These calculated values have been blurred a little, so none is exact.

The table lists the approximate DFT-HSE06 association energy (neutral defects, positive = bound) for a pair made of a N substitutional on O and a Sc substitutional on Hf in ordered Hf$_{0.5}$Zr$_{0.5}$O$_2$ (Pc, chemically ordered alloy) as about 1.68 eV.
For a pair made of a C substitutional on B and an interstitial H atom in c-BN, the approximate DFT-HSE06 association energy (neutral defects, positive = bound) is 4.0 eV.
The approximate r²SCAN with HSE06 band edges data give the Schottky barrier height for holes for a-ZrO$_2$ covered by crystalline NbZr, interfacial oxygen 7 nm⁻² (remark: a learned potential made the glass; doubtful) as 3.84 eV.
For the As-doped a-Ti$_{0.50}$Ge$_{0.50}$/Ge contact (sample 1, dopant on Ge site 3 in the film, coordination 5 Ti + 2 Ge), the electron Schottky barrier shift Δφ$_{Bn}$ expected from approximate HSE06+SOC is about -0.05 eV.
Q: What is the approximate r²SCAN with HSE06 band edges Schottky barrier height for holes for Co2Si on c-BN(110) (remark: this method failed its lab check)? A: about 2.70 eV.
For As for Si in plane 2 (site 1, with 4 Si as neighbours) at a contact of amorphous Ti0.50Si0.50 on Si, sample 14, we find the approximate r²SCAN (VASP, relaxed) electron Schottky barrier shift Δφ$_{Bn}$ to be about -0.2 eV.
The table lists the approximate DFT-HSE06 association energy (Li$_{\mathrm{Zn}}$ (q = -1) + V$_{\mathrm{Se}}$ (q = +2) ⇌ (Li$_{\mathrm{Zn}}$-V$_{\mathrm{Se}}$) (q = +1), positive = bound) for a pair made of a Li substitutional on Zn and a Se-site vacancy in zinc-blende ZnSe (F$\bar{4}$3m) as about 1.2 eV.
At the approximate r²SCAN with HSE06 band edges level, the Schottky barrier height for holes for MoB in contact with 3C-SiC (110) (remark: this method failed its lab check) is about 1.51 eV.
In the approximate DFT-r2SCAN description of a pair made of a Ti substitutional on Al and a Zr substitutional on Al in w-AlN, the E(d = 4.37 Å) − E(nearest pair) for q = +2 (lowest found) is about 0.06 eV.
What does approximate r²SCAN+rVV10 with HSE06 band edges give for the Schottky barrier height for holes of Fm$\bar{3}$m GeTe (100) contacted by Pm$\bar{3}$m Ti$_3$AlC (100) (remark: this method failed a lab check: a barrier's change between two metals on one substrate)? about 0.4 eV.
Property: (4−/6−) charge transition level above the VBM; system: a pair made of an O-site vacancy and a Zr-site vacancy in ordered Hf$_{0.5}$Zr$_{0.5}$O$_2$ (Pc, chemically ordered alloy) (remark: v_O–v_Zr(-6) may not be converged); approximate DFT-r2SCAN value: about 4.61 eV.
